Slide 4: ThTi2Te6 at a glance
ML-estimated volume per atom: 30.4 Å³
Slide 4: CrNpSbO [P4/nmm, tetragonal] at a glance
ML-estimated volume per atom: 18.19 Å³